Surrogate-model predictions

Task: estimate the ML-predicted HSE06 result for interstitial Cu atoms [+2] in Al2O3 (θ-phase).
Answer: kinetic barrier to long-range diffusion 0.28 eV

Task: estimate the ML-HSE06 result for a nearest-neighbor pair of a V_Al vacancy and rhenium in place of one aluminum atom in B3 AlAs.
Answer: fixed-charge binding energy (q = +1) 0.79 eV

Q: What does ML-predicted HSE06 give for a nearest-neighbor pair of a V_O vacancy and a vacant Mg site in rock-salt MgO (remark: shallow levels aren't counted)?
A: The transition level above valence band (0/-1) is 3.79 eV.

Q: What does ML-estimated HSE06 give for B on Si's site next to Te on O's site in α-quartz SiO2?
A: The binding energy (positive if they attract) (B_Si(0) + Te_O(+1) → B_Si–Te_O(+1)) is 3.89 eV.

Q: What does ML-predicted HSE06 give for Fe at an Al site paired with a Nb_Al substitution in rhombohedral LaAlO3?
A: The binding energy, neutral complex from neutral partners is 1.33 eV.

Task: estimate the surrogate HSE06 result for the K interstitial paired with an extra K atom between lattice sites at nearest-neighbour distance in bulk 2H-MoS2.
Answer: binding energy (positive if they attract) (between neutral defects) -0.32 eV

Q: What does surrogate HSE06 give for S on O's site next to interstitial Cr in monoclinic HfO2 (space group P21/c)?
A: The binding energy (positive if they attract) (S_O(0) + Cr_i(+1) → S_O–Cr_i(+1)) is 0.48 eV.

Q: What does estimated HSE06 give for a vacant O site as a nearest neighbour of a single As atom replacing O in bixbyite In2O3?
A: The binding energy (positive if they attract) (As_O(+1) + v_O(+2) → As_O–v_O(+3)) is 0.21 eV.

Task: estimate the ML-predicted HSE06 result for the C vacancy paired with one Mn atom in place of a host C atom at nearest-neighbour distance in 3C-SiC (space group F-43m) (remark: shallow levels aren't counted).
Answer: +1/0 level, VBM-referenced 1.61 eV

Task: estimate the ML-estimated r2SCAN result for vacancy-assisted Ge on Ta sites (with V_Ta) in TaC (rock-salt).
Answer: migration barrier 4.61 eV

Q: What does estimated HSE06 give for Mo in interstitial configuration with charge +1 in ZrO2 (tetragonal)?
A: The energy barrier for diffusion (excluding formation) is 1.84 eV.

Q: What does ML-predicted HSE06 give for phosphorus in place of one indium atom next to a fluorine interstitial in crystalline InGaZnO4, with Ga and Zn ordered in rows?
A: The binding energy at E_F = the conduction band's bottom is 0.72 eV.